These calculated values have been blurred a little, so none is exact.

With exchange and correlation described by approximate r2SCAN (VASP, on a learned potential's structure, coarse mesh), the E_seg per defect for a (20-23) grain boundary in Ru with its tight atom taken out is about -2.2 eV.
The E_seg per defect that approximate r2SCAN assigns to a Σ5(210) grain boundary in Cu, second form, with C in hole 1 and O in hole 2 and O in hole 3 and C for its roomy atom is about -1.25 eV.
Approximate r2SCAN predicts the E_seg per defect for the C-decorated Σ17(530) boundary in Mo (interstitial position 2) to be -2.4 eV.
With approximate LDA (VASP, on a learned potential's structure, mesh ang: 32), the E_seg per defect for the Ru(101̄1) GB with C_i at site 1 and C_i at site 2 is about -0.8 eV.
